Values estimated by a neural network.

ML-HSE06 + SOC run on junction between In₀.₁₂₅Al₀.₈₇₅As₀.₃₁₂₅Sb₀.₆₈₇₅ and In₀.₁₈₇₅Al₀.₃₇₅Ga₀.₄₃₇₅Sb, strained to GaSb (001) (remark: this method failed a lab check) finished: valence-band offset (In₀.₁₂₅Al₀.₈₇₅As₀.₃₁₂₅Sb₀.₆₈₇₅ minus In₀.₁₈₇₅Al₀.₃₇₅Ga₀.₄₃₇₅Sb) = -0.43 eV
ML-r²SCAN run on V₃Ir/Si(001) stack, with interfacial Ga finished: specific interface energy γ_i = 0.97 J/m²
ML-HSE06 on a learned potential's paths run on BaSnZr3O9 (P-6c2), Ba migration by the vacancy mechanism, charge: 2, path: the easiest finished: migration barrier E_m = 1.59 eV
ML-r2SCAN+rVV10 run on ZnSiN₂ (I4̄2d), temperature: 300 finished: isotopically pure average lattice thermal conductivity at 300 K (r2SCAN, BTE) = 58 W/(m·K)